Properties predicted by machine learning for real and hypothetical materials (not calculations)

CsSi3BP4 (space group P2_1/m) was studied in ML-HSE06, where its predicted energy band gap equals 2.00 eV. Within ML-HSE06, K2Mg3Se4 (space group P2/c) is found to have a predicted energy band gap of 3.41 eV. (CAu4)2ThW6(S2)6(S6)S2Br8F6 (space group P-1) was studied in ML-HSE06+D3, where its predicted energy band gap equals 1.27 eV. Y2Be2Al2WO10 (space group Pm) was studied in ML-HSE06, where its predicted energy band gap equals 1.98 eV.